Estimates, from a fitted model

# ML-estimated band-gap energy [electronvolts]; ML-estimated Debye temperature [kelvins]; ML-estimated melting point [kelvin]
Ba$_{3}$Pt$_{2}$MgO$_{9}$: 2.26, 330, 1821
GeAs0.2N1.8 (Pbam): 3.25, 620, 1438
AgCBr4: 3.25, 120, 416
V$_{2}$Ni$_{5}$S$_{10}$: 0.33, 330, 1225
Br$_{3}$O: 2.14, 130, 276
Ti$_{0.95}$Ge$_{0.05}$Se$_{2}$: 0.08, 230, 1382
Sn2Hg6Te5Se3: 0.55, 130, 773
Ge$_{0.1}$Ti$_{0.9}$N$_{0.97}$O$_{0.23}$: 1.28, 680, 2110